SiGe (110)/TiO2 (110) (P4_2/mnm) junction; ML-r²SCAN+rVV10 with HSE06 band edges; valence band step from TiO2 to SiGe 2.78 eV
Sr2AlSnTe5 (space group P1); ML-r²SCAN+rVV10; shear modulus μ 14.3 GPa
SrSeO3 (space group Pm-3m), O migration by the vacancy mechanism, charge: -2, path: the easiest; ML-r²SCAN on a learned potential's paths; activation barrier for hopping 0.37 eV
CdZnTe2 (110)/TiPt3 interface; ML-r2SCAN meta-GGA; energy per unit interface area 0.98 J m-2
C14H20N2O2S (space group No. 4), (10-1) facet; ML-r2SCAN meta-GGA; E_vac − E_VBM 5.23 eV
BaCaTe4 (space group No. 125), Br-for-Te substitution (Br_Te); ML-DD-RSH-CAM (remark: further charges may be stable); (0/-) CTL above the VBM 0.15 eV
W2C (111)/InGaP2 (001) [zincblende (100)] interface; ML-r²SCAN+rVV10 with HSE06 band edges (remark: this method failed a lab check); Schottky barrier height for electrons 0.87 eV
Hf9In2Sn4O29 (space group No. 5); ML-r2SCAN meta-GGA; average linear thermal expansivity at T = 300 K 5.9 ×10⁻⁶ K⁻¹
LaAlO3/LaAl0.5Sc0.5O3 on LaAlO3(001); an ML model of a dielectric-dependent hybrid + spin-orbit coupling (remark: this method failed a lab check); conduction band step from LaAlO3 to LaAl0.5Sc0.5O3 0.68 eV
BaHf2O5 (space group No. 64); ML-r²SCANh; static relative permittivity 22.8
Ga(010) on Sc-ended ScB2(11−21) (aluminium diboride structure); ML-r²SCAN+rVV10 (remark: this method failed a lab check); reversible work per unit area to separate the interface into two free surfaces 2.09 J m-2
NaTi2VN4 (space group No. 166); ML-r2SCAN meta-GGA; shear modulus μ 124 GPa